Neural-network predictions (not calculations):

ML-r2SCAN meta-GGA run on AgAs₂ (#14) finished: effective hole mass = 0.36 m_0
ML-r2SCAN meta-GGA run on CsTmP₄O₁₂ (#14) finished: effective hole mass = 22.4 m_0